Surrogate-model predictions

[surrogate r2SCAN+rVV10] fcc Au(100) on top of orthorhombic Mo₂C(111): separation work = 3.17 J/m^2
[surrogate r2SCAN+rVV10] bcc W(111) on top of body-centered tetragonal In(001): separation work = 2.93 J/m^2
[surrogate r2SCAN+rVV10] cubic TaIr₃(100) on top of orthorhombic ZrPtGe(100): separation work = 5.42 J/m^2
[surrogate r2SCAN+rVV10] P63/mmc BaNiO3(11-20) on Fm-3m RbCl(100): separation work = 0.65 J/m^2